However they are worded, all statements below give machine-learned estimates of the named method's results, not calculations or measurements. Some random noise has been added.

The entry for the Pt interstitial at the interface between BaGe and Si(111) (remark: an idealized interface) records the ML-estimated r2SCAN interfacial segregation energy as -1.54 eV.
[ML-estimated r2SCAN] The dopant segregation energy (positive if the dopant prefers the semiconductor interior to every interface site) for substitutional As on the Si site at the buried interface of HfSi2-covered SiGe(001) (remark: an idealized interface) is -1.74 eV.
The table lists the ML-estimated r2SCAN interface segregation energy (referenced to the dopant inside the semiconductor, negative if the best interface site attracts it) for interstitial Pt in the interfacial region of Cd/Si(110) (remark: an idealized interface) as about -1.7 eV.
The table lists the ML-estimated r2SCAN segregation energy (negative when the best interface site is more stable than a site inside the semiconductor) for an extra Zr atom between lattice sites at an interface site in the Tl (hcp)/Si(001) stack (remark: an idealized interface) as -1.6 eV.
When the B-on-Si substitution in the interfacial region of Ni/Si(001) (remark: an idealized interface) is treated with ML-estimated r2SCAN, the segregation energy (best interface site versus semiconductor bulk, negative values favour pile-up) is -0.5 eV.
For reference, the ML-estimated r2SCAN segregation energy (final minus initial energy as the dopant leaves the semiconductor interior for the best interface site) for a substitutional Zn atom at the interface of SiGe(001) with an overlayer of Sr5Si3 (remark: an idealized interface) is -1.4 eV.
[ML-estimated r2SCAN] The best-site segregation energy for Sc at an interstitial site at the junction of Nb3Au2 (relaxed from COD 1510447) and Ge(001) (remark: an idealized interface) is -2.5 eV.
